Surrogate-model predictions

formula  functional  remark  result
P4/mmm NbRu(111) on I4/mmm ZrH2(101)  ML-r2SCAN+rVV10  -  work of separation (WoS) 3.17 J m-2
orthorhombic Nb3B4(001)/tetragonal Ta4N5(100) interface  ML-r2SCAN+rVV10  -  work of separation (WoS) 3.28 J m-2
body-centered cubic V(110)/orthorhombic IrGe(001) interface  ML-r2SCAN+rVV10  -  work of separation (WoS) 4.45 J m-2
monoclinic Nb2Se(001)/rhombohedral Ga2O3(10-11) interface  ML-r2SCAN+rVV10  this method failed a lab check: work of separation  work of separation (WoS) 1.24 J m-2
tetragonal NbAs(001)/inverse perovskite Ti3InN(100) interface  ML-r2SCAN+rVV10  -  work of separation (WoS) 3.88 J m-2
Pmmn Cu3Sn(001) on P4/mmm TiAl(001)  ML-r2SCAN+rVV10  -  work of separation (WoS) 3.59 J m-2
P42/mnm RuO2(101) on I-42d ZnCN2(100)  ML-r2SCAN+rVV10  this method failed a lab check: work of separation  work of separation (WoS) 0.87 J m-2
Pnma Ca3SiO(100) on P-3m1 SnSe2(0001)  ML-r2SCAN+rVV10  -  work of separation (WoS) 1.29 J m-2
β-Co(111)/tetragonal Bi2O2Se(112) interface  ML-r2SCAN+rVV10  this method failed a lab check: work of separation  work of separation (WoS) 1.52 J m-2
C49 ZrSi2(001)/chalcopyrite AgGaTe2(110) interface  ML-r2SCAN+rVV10  this method failed a lab check: work of separation  work of separation (WoS) 1.14 J m-2
NiAl(110) on CaWO4(001) (scheelite structure)  ML-r2SCAN+rVV10  this method failed a lab check: a work of adhesion's change between two substrates  interfacial cleavage energy 0.48 J m-2
hexagonal Tm(10-10)/t-ZrO2(100) interface  ML-r2SCAN+rVV10  this method failed a lab check: work of separation  work of separation (WoS) 2.11 J m-2
pyrite-type PdSb2(100)/B1 LaBi(100) interface  ML-r2SCAN+rVV10  -  work of separation (WoS) 1.14 J m-2
body-centered cubic Ra(100)/rhombohedral LiPb(11-20) interface  ML-r2SCAN+rVV10  -  work of separation (WoS) 1 J m-2
Fm-3m KBr(110) on Fm-3m SnTe(110)  ML-r2SCAN+rVV10  -  work of separation (WoS) 0.45 J m-2
Mn5Si3-type Ti5Si3(10-10)/D0a Cu3Al(100) interface  ML-r2SCAN+rVV10  -  work of separation (WoS) 3.45 J m-2
P4/mmm FePt(001) on C2221 Y3TaO7(010)  ML-r2SCAN+rVV10  this method failed a lab check: work of separation  work of separation (WoS) 1 J m-2
cubic RhSi(100)/tetragonal MoSi2(001) interface  ML-r2SCAN+rVV10  -  work of separation (WoS) 3.25 J m-2
Fm-3m Co2FeAl(110) on Pm-3m Rb3AuO(110)  ML-r2SCAN+rVV10  this method failed a lab check: work of separation  work of separation (WoS) 0.47 J m-2
P6/mmm VB2(10-12) on Fm-3m Al(100)  ML-r2SCAN+rVV10  -  work of separation (WoS) 3.21 J m-2
triclinic HfZrO4(101) [baddeleyite (-101)]/β-BaO2H2(001) interface  ML-r2SCAN+rVV10  -  work of separation (WoS) 1.5 J m-2
face-centered cubic Pd(110)/rhombohedral LaAlO3(10-14) interface  ML-r2SCAN+rVV10  this method failed a lab check: work of separation  work of separation (WoS) 1.64 J m-2
P63/mmc Zn(0001) on P-3m1 Rb2PtC2(10-10)  ML-r2SCAN+rVV10  this method failed a lab check: work of separation  work of separation (WoS) 0.38 J m-2
Imma BaAg2(011) on I4/mcm W2B(101)  ML-r2SCAN+rVV10  -  work of separation (WoS) 2.06 J m-2
cubic LuPd(110)/tetragonal AgYTe2(100) interface  ML-r2SCAN+rVV10  this method failed a lab check: work of separation  work of separation (WoS) 1.39 J m-2
chalcopyrite CuInTe2(110)/orthorhombic RbO(011) interface  ML-r2SCAN+rVV10  -  work of separation (WoS) 0.29 J m-2
I4/mmm Rb2HgO2(001) on P63mc CdS(10-10)  ML-r2SCAN+rVV10  -  work of separation (WoS) 0.28 J m-2
hexagonal Ru2B3(10-12)/NaCl-type KH(100) interface  ML-r2SCAN+rVV10  this method failed a lab check: work of separation  work of separation (WoS) 1.25 J m-2
D8m W5Si3(110)/cubic LaCd(110) interface  ML-r2SCAN+rVV10  -  work of separation (WoS) 2.74 J m-2
face-centered cubic Au(100)/monoclinic MoTe2(001) interface  ML-r2SCAN+rVV10  -  work of separation (WoS) 1.03 J m-2
tetragonal Ta2Ni(101)/tetragonal MoO2(001) interface  ML-r2SCAN+rVV10  -  work of separation (WoS) 3.88 J m-2
CrB-type TaB(001)/NaCl-type LiI(100) interface  ML-r2SCAN+rVV10  this method failed a lab check: work of separation  work of separation (WoS) 1.06 J m-2